Machine-learning estimates, not calculations

ML-predicted r2SCAN+rVV10 run on orthorhombic Ti₆Ge₅(010) with a cubic Ba₃SnO(100) overlayer finished: work of separation = 1.73 J/m^2
ML-predicted r2SCAN+rVV10 run on tetragonal BaCu₂O₂(001) with a MoSi2-type TaNi₂(001) overlayer (remark: this method failed a lab check: work of separation) finished: work of separation = 2.03 J/m^2
ML-predicted r2SCAN+rVV10 run on scheelite-type HfGeO₄(112) with a tetragonal YPO₄(100) overlayer finished: work of separation = 2.04 J/m^2
ML-predicted r2SCAN+rVV10 run on Pnma MoGe2(001) on I4/mmm NbGa3(112) finished: work of separation = 2.96 J/m^2
ML-predicted r2SCAN+rVV10 run on tetragonal AgLaOS(102) with a bcc Na(100) overlayer (remark: this method failed a lab check: work of separation) finished: work of separation = 0.77 J/m^2
ML-predicted r2SCAN+rVV10 run on Ia-3 AgSbF6(100) on Pnma PbBr2(100) finished: work of separation = 0.33 J/m^2
ML-predicted r2SCAN+rVV10 run on Ima2 Ba2In2O5(100) on P63/mmc SrIn2P2(10-10) finished: work of separation = 1 J/m^2
ML-predicted r2SCAN+rVV10 run on perovskite LaLuO₃(100) with an orthorhombic PdS₂(001) overlayer finished: work of separation = 0.59 J/m^2
ML-predicted r2SCAN+rVV10 run on tetragonal TiAl₃(001) with an α-Pt₂Si(100) overlayer finished: work of separation = 3.72 J/m^2
ML-predicted r2SCAN+rVV10 run on orthorhombic Sb₂Se₃(100) with a cubic CoAl₂O₄(110) overlayer finished: work of separation = 0.8 J/m^2
ML-predicted r2SCAN+rVV10 run on tetragonal AgLaOS(001) with a PbFCl-type LaSF(101) overlayer finished: work of separation = 0.93 J/m^2
ML-predicted r2SCAN+rVV10 run on P63/mmc AlTi4N3(0001) on F-43m BN(111)A (remark: this method failed a lab check: work of separation) finished: work of separation = 4.71 J/m^2
ML-predicted r2SCAN+rVV10 run on orthorhombic IrGe(001) with an orthorhombic CoGe₂(110) overlayer finished: work of separation = 2.71 J/m^2
ML-predicted r2SCAN+rVV10 run on cubic LaTe(100) with a cubic Cu₃Au(100) overlayer finished: work of separation = 1.67 J/m^2
ML-predicted r2SCAN+rVV10 run on cubic TaN(100) with a trigonal Ti₃O(101̄0) overlayer finished: work of separation = 2.72 J/m^2
ML-predicted r2SCAN+rVV10 run on B2 TiRe(100) with an α-W(100) overlayer finished: work of separation = 9.75 J/m^2